According to ML-r2SCAN+U, FeSF in P2/m has a compression modulus of 69 GPa. At the ML model of a calculation of effective masses (r2SCAN on HSE06's structure, without spin-orbit coupling) level, Tl4Sr3O9 in Cmm2 shows an average hole effective mass of 2.61 m_0.